Predictions of a model fitted to DFT

When Sc3NbVMo3 (space group P-31m) is calculated with ML-r2SCAN, the elastic tensor component C44 is 38.2 GPa.
When SrSe3 (space group Pnma) is calculated with ML-r2SCAN+rVV10, the elastic tensor component C44 is 20.9 GPa.
We ran ML-r2SCAN on MgRh4Ti2Si (space group P4/mmm) and found that its elastic tensor component C44 is 91.9 GPa.
We ran ML-r2SCAN on Al3W2SbO12 (space group P1) and found that its elastic tensor component C44 is 93.2 GPa.
When Ti4ZnInCu2 (space group P-4m2) is calculated with ML-r2SCAN, the elastic tensor component C44 is 87.5 GPa.
We ran ML-r2SCAN+rVV10 on BaSiSe3 (space group P-1) and found that its elastic tensor component C44 is 13.3 GPa.
When La4CSe2Sb (space group P2/m) is calculated with ML-r2SCAN+rVV10, the elastic tensor component C44 is 54.0 GPa.
We ran ML-r2SCAN on MgZn6NiO8 (space group Pmn21) and found that its elastic tensor component C44 is 42.9 GPa.
When Sb2W3Mn4 (space group P-3m1) is calculated with ML-r2SCAN, the elastic tensor component C44 is 32.0 GPa.
When AgGaO2 (space group Cc) is calculated with ML-r2SCAN, the elastic tensor component C44 is 19.3 GPa.
When AmCrFe2Bi2O9 (space group Pma2) is calculated with ML-r2SCAN+U, the elastic tensor component C44 is 58.8 GPa.
We ran ML-r2SCAN+rVV10 on Zr4Sn2OsC2Cl2 (space group P4/nmm) and found that its elastic tensor component C44 is 24.3 GPa.
When SrAg2Al2 (space group P4mm) is calculated with ML-r2SCAN, the elastic tensor component C44 is 30.8 GPa.
When Ca3Pd3Mo2Al (space group Amm2) is calculated with ML-r2SCAN, the elastic tensor component C44 is 35.0 GPa.
We ran ML-r2SCAN on VFeCr4Ga2 (space group Pm) and found that its elastic tensor component C44 is 84.7 GPa.
When Au8C (space group Fm-3m) is calculated with ML-r2SCAN, the elastic tensor component C44 is 18.5 GPa.
We ran ML-r2SCAN+rVV10 on CaGaAlTe2Se2 (space group P1) and found that its elastic tensor component C44 is 14.1 GPa.
We ran ML-r2SCAN+rVV10 on Ba4GeS5 (space group I4) and found that its elastic tensor component C44 is 11.4 GPa.
We ran ML-r2SCAN on LaMg6AgSb6Mo4 (space group P4mm) and found that its elastic tensor component C44 is 39.5 GPa.
When KLa3Be52 (space group P4/mmm) is calculated with ML-r2SCAN, the elastic tensor component C44 is 98.4 GPa.
When C14H14FeN10 (space group P21/c) is calculated with ML-r2SCAN+rVV10, the elastic tensor component C44 is 9.0 GPa.
When Y3Ta2Ga8Au4 (space group P-3m1) is calculated with ML-r2SCAN, the elastic tensor component C44 is 53.6 GPa.
We ran ML-r2SCAN+rVV10 on Te2O2(SeO4) (space group P2_12_12) and found that its elastic tensor component C44 is 19.0 GPa.
We ran ML-r2SCAN+rVV10 on Sr2InBiSb (space group Pmmn) and found that its elastic tensor component C44 is 18.2 GPa.
We ran ML-r2SCAN on Ti4WRh3 (space group I4/mmm) and found that its elastic tensor component C44 is 68.9 GPa.
We ran ML-r2SCAN on V3Rh3Co2 (space group R32) and found that its elastic tensor component C44 is 107.3 GPa.
We ran ML-r2SCAN on Mg3Rh2Ga (space group Cmmm) and found that its elastic tensor component C44 is 69.2 GPa.
We ran ML-r2SCAN on Ba2SrSc2O6 (space group I4/mmm) and found that its elastic tensor component C44 is 42.9 GPa.
We ran ML-r2SCAN on Y7LuAu8Se4O28 (space group C2/m) and found that its elastic tensor component C44 is 39.1 GPa.
We ran ML-r2SCAN on Fe9IrIn2 (space group P4/mmm) and found that its elastic tensor component C44 is 84.0 GPa.
We ran ML-r2SCAN+rVV10 on CeH21C20NO17 (space group P2_1) and found that its elastic tensor component C44 is 9.4 GPa.
We ran ML-r2SCAN on Ba2ZnSn (space group P4/mmm) and found that its elastic tensor component C44 is 19.6 GPa.